Estimates, from a fitted model

compound | ML-estimated band gap [eV]
La0.96Fe0.99Ga0.01O3, 2.2
Y2Hf0.6Zr1.4O7, 4.8
samarium trihydride, 2.5
Cu2Cd0.95Zn0.05GeSe4, 1.2
Ga2Ge0.2Si0.8Se, 1.6
Cs2SnI3F3, 1.9
CsBaHg2Te4 (I-42m), 1.2
Cs3Sb1.89Bi0.11Cl9, 2.9
LiAlS2, 4.8
Sn0.91In0.09Te, 0.27
Ba3Se2S, 3.4
Cs4(MnSe5)3, 1.5
Sr6Mn3Fe2O14, 1.6
CsTi0.88Te1.12O6, 3.0
SrPtSO, 1.3
NaBi2As3O11, 3.5
Ca2ZnP2, 1.8
SrCl1.6F0.4, 7.6
Zn2Cd3Sn4GeP10, 1.5
Cs9Bi13Se24, 0.8
SrLaY3Se7, 1.8
PtSn2S5, 1.4
Hg0.9Cd0.1Te, 0.15
Li1.8Na0.2Ga2GeS6, 3.6